Machine-learning estimates, not calculations

With surrogate HSE06 hybrid DFT, we obtain for a complex of a vanadium interstitial defect and Al substituting for Hf in monoclinic hafnium dioxide (remark: shallow levels aren't counted) an acceptor level (0/1−) above E<sub>v</sub> of 4.4 eV.